Machine-learning estimates, not calculations

ML-estimated HSE06 run on monoclinic HfO2, nearest-neighbour pair of the Al_Hf substitutional defect and one P atom in place of a host Hf atom finished: fixed-charge binding energy (q = -2) = 0.23 eV
ML-predicted HSE06 run on 3C-SiC in F-43m, nearest-neighbour configuration of Pd occupying one Si site and an interstitial H atom (remark: shallow levels aren't counted) finished: thermodynamic 0/-1 level above the valence band = 1.2 eV
ML-predicted HSE06 run on alpha-Al2O3 in R-3c, Nb occupying one Al site and an extra H atom between lattice sites side by side finished: energy gain upon Nb_Al(+1) + H_i(-1) → Nb_Al–H_i(0) = 2.37 eV
estimated HSE06 run on wurtzite GaN, sulfur in place of one nitrogen atom beside molybdenum at a gallium site (remark: shallow levels aren't counted) finished: +4/+3 charge-state transition energy above the VBM = 0.21 eV